Ba3Al3As5 [R-3c], (10-14) facet
functional: ML-r2SCAN meta-GGA
valence band maximum below the vacuum level: 3.79 eV

Cu2ZnB2O6 [P21/c], (11-3) facet
functional: ML-r2SCAN meta-GGA
valence band maximum below the vacuum level: 5.87 eV

LiMg2AlO4 [Cmmm], (010) facet
functional: ML-r2SCAN meta-GGA
valence band maximum below the vacuum level: 5.47 eV

Ac2W4O15 [P-1], (101) facet
functional: ML-r2SCAN meta-GGA
valence band maximum below the vacuum level: 7.59 eV

Li2W4O8I3Cl7 [P-1], (100) facet
functional: ML-r2SCAN+rVV10
valence band maximum below the vacuum level: 6.56 eV

Mg2CdSiAs2P [P-1], (001) facet
functional: ML-r2SCAN+rVV10
valence band maximum below the vacuum level: 4.76 eV

AgZnGaSe3 [C2221], (110) facet
functional: ML-r2SCAN+rVV10
valence band maximum below the vacuum level: 5.91 eV

Ba3Cl2F4 [I4/mmm], (001) facet
functional: ML-r2SCAN meta-GGA
valence band maximum below the vacuum level: 7.75 eV

Al2CO5 [C2/c], (10-1) surface
functional: ML-r2SCAN meta-GGA
valence band maximum below the vacuum level: 7.36 eV

Ga15O16 [P-1], (001) facet
functional: ML-r2SCAN+U+rVV10
valence band maximum below the vacuum level: 5.73 eV

Zn2SiS4 [I-42m], (110) facet
functional: ML-r2SCAN meta-GGA
valence band maximum below the vacuum level: 6.72 eV

SiBCP [P3m1], (10-13) facet
functional: ML-r2SCAN meta-GGA
valence band maximum below the vacuum level: 5.31 eV

Rb4CaP2Se8 [Ibam], (010) facet
functional: ML-r2SCAN+rVV10
valence band maximum below the vacuum level: 4.20 eV

NiIrBiO6 [P42nm], (110) facet
functional: ML-r2SCAN+U
valence band maximum below the vacuum level: 6.51 eV

Cu4ZrO4 [P2/c], (11-1) facet
functional: ML-r2SCAN meta-GGA
valence band maximum below the vacuum level: 4.87 eV

K2Sb2O(AsO4)2 [P21/c], (010) facet
functional: ML-r2SCAN meta-GGA
valence band maximum below the vacuum level: 5.57 eV